Estimates, from a fitted model

Columns: ML-estimated linear thermal expansion coefficient [10⁻⁶/K]; ML-estimated heat conductivity [W/(m K)]
Mo6Mg7 11.0 23
Ce2In2O7 9.5 4.8
Yb0.95Ca0.05 25.7 1.3
YRh0.4Al1.5 11.8 14
LiIr7 7.9 100
TiC0.08N0.92 9.1 53
Ir0.9Ni0.1 7.3 73
CeNi13 11.8 36
Be3As2 11.1 16
InNdTe3 14.4 0.69
BeB2O4 [Pnma] 8.0 33
Be2RuO4 6.5 10
LaYSb2 11.3 2.5
NI 43.2 2.6
Ca4.82Nd0.18P3O12F [P63/m] 12.9 2.0
TaOsPd 6.9 27
Ca2NiSb2 17.5 16
SmGa 13.7 9
Zr0.25Ti0.75C0.96 [Fm-3m] 8.0 35
MnNi2 12.9 50
VGe2 13.1 10
LaZr3 7.8 11
Be13Ga 10.7 80
FeO3V 10.9 3.9
Li0.35Mg0.65 36.2 90
Sr3Bi2Te6 17.2 0.75
KTi2EuO6 9.1 3.2
LiScF4 10.5 5.3
IrB 6.9 35
KFeGe 22.7 4.0
SmRhSe3 11.6 1.6
Mn3Ta3OsO16 5.2 2.9